Learned estimates of DFT results for materials that may not exist (not calculations):

Formula & Symmetry & Case & Functional & Remark & Result \\
\hline
AgSi2P3 & Cc & neutral Ag vacancy, Ag-rich & ML-r2SCAN & - & formation energy 0.78 eV \\
film of rhombohedral RbYS₂(0001) on orthorhombic BaTiO₃(010), fit 3 & - & - & ML-r²SCAN+rVV10 with HSE06 band edges & - & valence offset (film less substrate) 3.03 eV \\
ScGdB₄ & P6/mmm & neutral Sc-site vacancy (V_Sc), Sc-rich conditions & ML-r2SCAN & - & formation energy 5.01 eV \\
CdTiO3 & R-3 & - & ML-r2SCAN & - & electronic permittivity by r2SCAN 5.16 \\
Cu with Cr in solid solution (650 K) & - & - & ML-r2SCAN & - & free energy of segregation to grain boundaries -0.30 eV \\
Th₉Zr₃H₁₆Pt₄O₁₆ & Pm & - & ML-r²SCAN+U & - & formation energy -2.34 eV per atom \\
Ag₂CuSr₈ & C2/m & - & ML-r2SCAN & - & plasma frequency 2.18 eV \\
non-crystalline Ta₀.₇₆Si₀.₂₄O₂.₃₈ & - & - & ML-HSE06 & a learned potential made the glass & predicted gap with tail states 4.77 eV \\